Surrogate-model predictions

formula, symmetry, case, functional, remark, result
alpha-gallium mononitride, -, complex formed by a Na interstitial and substitutional As on the Ga site, ML-estimated DFT-HSE06, -, pair binding energy for As_{Ga}²⁺ + Na_{i}⁺ -> (As_{Ga}-Na_{i})³⁺ (energy released on pairing) -0.95 eV
2H-tungsten(IV) selenide, No. 194, complex formed by substitutional Zn on the W site and substitutional K on the W site, ML-DFT-HSE06, -, pair binding energy for EF = Ev + Eg/2 (energy released on pairing) 1.37 eV
alpha-aluminum(III) oxide, -, complex formed by substitutional Sn on the Al site and substitutional As on the O site, surrogate DFT-HSE06, shallow levels aren't counted, (+/0) donor level above the valence band 2.85 eV
quartz (silicon(IV) oxide), No. 154, complex formed by substitutional Zn on the Si site and substitutional C on the Si site, ML-predicted DFT-HSE06, -, pair binding energy for EF = Ev + Eg/2 (energy released on pairing) 0.67 eV
tetragonal strontium titanium trioxide, No. 140, "P_{i} diffusion, triply positive", estimated DFT-r2SCAN, -, migration barrier 1.21 eV
InGaZnO4, P2/m, "Na on In's site next to W on In's site, an ordered alloy", ML-estimated DFT-HSE06, -, pair binding energy for neutral defects (energy released on pairing) 5.73 eV
ZrO2, P21/c, "Lu migration by the interstitial mechanism, monoclinic, charge +3", estimated DFT-r2SCAN, -, migration barrier 2.28 eV
ZB indium monophosphide, -, complex formed by a Co interstitial and substitutional W on the In site, surrogate DFT-HSE06, shallow levels aren't counted, (3+/2+) triple donor level above the valence band 0.16 eV
β-gallium sesquioxide, -, complex formed by substitutional Si on the Ga site and substitutional Fe on the Ga site, ML-DFT-HSE06, shallow levels aren't counted, (+/0) donor level above the valence band 3.34 eV
fcc platinum, No. 225, migration of the F_{Pt}–V_{Pt} pair, estimated DFT-r2SCAN, -, migration barrier 0.81 eV
WC-type tantalum(III) nitride, -, diffusion of N-site Au via N vacancies, ML-estimated DFT-r2SCAN, -, migration barrier 4.9 eV
LiTaO3, R3c, "Hf migration by the interstitial mechanism, rhombohedral, charge +2", ML-predicted DFT-HSE06, -, migration barrier 2.3 eV
anatase titanium(IV) oxide, No. 141, complex formed by substitutional Y on the Ti site and substitutional W on the Ti site, estimated DFT-HSE06, -, pair binding energy for W_{Ti}²⁺ + Y_{Ti}⁰ -> (W_{Ti}-Y_{Ti})²⁺ (energy released on pairing) 0.06 eV
monoclinic hafnium(IV) oxide, -, complex formed by substitutional Si on the O site and substitutional Lu on the Hf site, ML-DFT-HSE06, shallow levels aren't counted, (3+/+) transition level above the valence band 2.9 eV
hexagonal boron nitride, -, complex formed by substitutional Si on the B site and substitutional Mn on the B site, ML-predicted DFT-HSE06, -, pair binding energy for Mn_{B}⁻ + Si_{B}⁰ -> (Mn_{B}-Si_{B})⁻ (energy released on pairing) 0.9 eV
4H-carborundum, -, complex formed by substitutional Sc on the Si site and substitutional Bi on the C site, ML-estimated DFT-HSE06, -, pair binding energy for Bi_{C}⁻ + Sc_{Si}⁻ -> (Bi_{C}-Sc_{Si})²⁻ (energy released on pairing) 0.04 eV